Rough figures, taken from calculations and perturbed at random

Within approximate HSE06, Al at a substitutional site adjacent to Pt at a substitutional site in diamond cubic Si is found to have a binding energy (positive if they attract) (Fermi level at the conduction band's bottom) of 0.35 eV.